ML-DFT (r2SCAN) predicts that HfTi6Nb2Si6Ni12 (space group P2) has an estimated band gap Eg of 0.00 eV.